ML-r2SCAN+rVV10 predicts that Sc6CS2 (Cmmm) has a formation energy of -1.13 eV per atom.
ML-r2SCAN predicts that Ta₄Rh₃Cu₄ (Immm) has a formation energy of -0.23 eV per atom.